According to ML-r2SCAN+U, Rb4KPu3O12(1 1 0) surface [I4/m] (from the bulk band edges) has an ionization potential of 4.29 eV.
At the ML-r2SCAN+U+rVV10 level, Ba8LuCr7F40 [P1] shows a bulk modulus of 53 GPa.
According to ML-r²SCAN, Lu12VW3O28 [C2] has a bulk modulus of 171 GPa.
According to ML-r²SCAN, paired Sr-on-Ti and Ti-on-Sr antisites in Ti3Sr2C [Pm] (charge: 0) has an energy to exchange two nearby atoms of 2.22 eV.
According to ML-r2SCAN+rVV10, Os(0001)/NbSi2(10-10), fit 2 (remark: this method failed a lab check) has a work of separation of 4.88 J/m².
At the ML-RPBE level, Ta5W4Rh(0 0 1) surface [P4/mmm] shows an adsorption energy of CO by RPBE of -2.36 eV.
According to ML-r²SCAN, CoMn on an a-Al2O3 substrate (remark: a learned potential made the glass; this method failed a lab check) has an effective work function of 4.32 eV.
At the ML-HSE06 + spin-orbit coupling level, the CdMgTe (31.25% Cd)/Hg0.375Mg0.625S0.4375Te0.5625 heterojunction on GaSb(001) (remark: this method failed a lab check) shows a hole barrier from the first layer into the second of 0.17 eV.
According to ML-r2SCAN+rVV10, ZnBeS2(1 0 2) surface [I-42d] has an ionization potential of 6.57 eV.
At the ML-r²SCAN level, Ni3Sc on an a-ZrO2 substrate (remark: a learned potential made the glass; this method failed a lab check) shows an effective work function of 3.95 eV.
According to ML-r²SCAN, CsCu2HgAsS6(2 2 -1) surface [C2/c] (from the bulk band edges) has an ionization potential of 5.27 eV.
At the ML model of a dielectric-dependent hybrid + spin-orbit coupling level, the SrSn0.5Ti0.5O3/K0.5Ag0.5TaO3 heterojunction on NaNbO3(001) (remark: this method failed a lab check) shows an electron barrier from the first layer into the second of -1.32 eV.
According to ML-r2SCAN+rVV10, CsK2HgCl5 [Immm] has an estimated band gap of 2.39 eV.
According to ML-r2SCAN+rVV10, glassy Ag19Al5Se76 (remark: a learned potential made the glass) has a formation energy of -0.02 eV/atom.
According to ML-r²SCAN, glassy Ge77B23 (remark: a learned potential made the glass) has a formation energy of 0.26 eV/atom.
According to ML-r2SCAN with hybrid band edges, the a-GaTaO4/ML MoSe2 insulator-semiconductor interface (remark: a learned potential made the glass; this method failed a lab check) has an electron barrier of 0.94 eV.
At the ML-HSE06 level, interstitial Be in CuBe3AlO5 [P3m1] (remark: further charges may be stable) shows a transition level above valence band (0/-1) of 3.45 eV.
At the ML-r2SCAN+rVV10 level, Re(0001)/calcium hexaboride-structured YB6(111) (remark: this method failed a lab check) shows a work of separation of 3.17 J/m².
According to ML-r2SCAN+rVV10, Cs2HgPtCl6 [I4/mmm] has a hole mass of 1.05 m_e.
At the ML-r2SCAN with HSE06 band edges level, O-site N (NO) in WTiO4 [P2/c] (under the most favorable growth conditions for the defect) (remark: further charges may be stable) shows a formation energy with Fermi level in mid gap of 1.03 eV.
According to ML-r²SCAN, Ba4Ca3Cu5 [Immm] has a plasma frequency of 2.40 eV.
According to ML-r²SCAN, RaBa(O2)2 [Cmmm] has a shear modulus of 31.9 GPa.
According to ML-r²SCAN, a Pt2Sn3/AlGaN2(0001) Schottky contact has an interface energy of 1.54 J/m².
At the ML model of a dielectric-dependent hybrid + spin-orbit coupling level, the β-(Al0.25Ga0.75)2O3/β-Al0.5In0.25Ga1.25O3 heterojunction on β-Al1.5Ga0.5O3(−201) (remark: this method failed a lab check) shows an electron barrier from the first layer into the second of -0.17 eV.